# Properties predicted by machine learning for known or invented materials (not calculations)

Calculations on O migration by the vacancy mechanism in Ba5Mn5O14 (space group Ama2) (charge: -2, path: the easiest) with ML-r²SCAN+U on a learned potential's paths yield a migration barrier of 0.76 eV.
Calculations on a-SnO2-SiO2-Al2O3 (molar ratio 43.5:38.8:17.6) with ML-r²SCAN+rVV10 (remark: a learned potential made the glass) yield a Young's modulus of 103 GPa.
With ML-r²SCAN+rVV10, we obtain for BL Hf5P2S4 (remark: this method failed a lab check) a work of separation of 0.386 J/m².
Calculations on a-Si0.74Al0.22Sr0.04O1.59N0.18 with ML-HSE06 (remark: a learned potential made the glass) yield an estimated gap with tail states of 5.09 eV.
With ML-HSE06, we obtain for the point defect Ni_Ge in eulytine-type Bi4Ge3O12 (remark: further charges may be stable) a transition level above valence band (+1/0) of 0.29 eV.
Calculations on Zn6Mn5Ge3N14 (space group #143) with ML-r²SCAN, quasi-harmonic to first order yield a mean linear thermal expansion at 300 K by r2SCAN of 5.2 10⁻⁶/K.
With ML-HSE06, we obtain for the point defect H_i in double perovskite La2ZnTiO6 (remark: further charges may be stable) a transition level above valence band (0/-1) of 4.10 eV.
With ML-r²SCAN+rVV10 with HSE06 band edges, we obtain for cubic LaPt2(100) on a hexagonal CaTa4O11(11-20) substrate (remark: this method failed a lab check) an electron barrier of 0.87 eV.
With ML-r²SCAN+rVV10, we obtain for AgMg(110) on V-ended V3Si(001) (A15 structure) (remark: this method failed a lab check) a work of separation of 2.55 J/m².
Calculations on the point defect v_Nb in Zn6NbVTe8 (space group #111) with ML-r²SCAN+rVV10 with HSE06 band edges (remark: further charges may be stable) yield a transition level above valence band (+1/0) of 0.28 eV.
Calculations on the point defect v_V in Ag3VTe3S (space group #160) with ML-HSE06 (remark: further charges may be stable) yield a transition level above valence band (+1/0) of 0.16 eV.
With ML-r²SCAN with HSE06 band edges, we obtain for Rh on Sr's site in Sr2O(GeN2) (space group R-3m) (in the growth that favours it most) (remark: further charges may be stable) a formation energy with Fermi level in mid gap of 3.10 eV.